Learned estimates of DFT results for materials that may not exist.

Within ML-r2SCAN, Mg4PdIn3 (P4/mmm) is found to have a lowest plasmon of 11.5 eV.
Within ML-r2SCAN, Zr₄RuCo (Cmmm) is found to have a least unscreened plasma energy over polarisations of 3.24 eV.
ThBe₁₃ (Fm3̄c) was studied in ML-r2SCAN, where its reflectance (dip in reflectance) equals 44.3 %.
VAsO₂Br (P2₁/m) was studied in ML-r²SCAN+U shifted to the HSE06 gap, where its efficiency of an ideal solar cell 0.5 μm thick by direct absorption equals 0.7 %.
K₂Sr₃I₈ (C2/m) was studied in ML-r²SCAN+rVV10, where its distance to the next conduction band equals 0.26 eV.
Within ML-r2SCAN, Ba₂SbPdO₆ (C2/m) is found to have a hole density of states mass of 5.9 m_e.
Within ML-HSE06, a (110)-oriented Ca₄Sb₂O surface (I4/mmm) (from the bulk band edges) is found to have an electron affinity of 1.09 eV.
CTAS (P321) was studied in ML-r2SCAN, where its largest harvesting figure equals 4.81 GPa.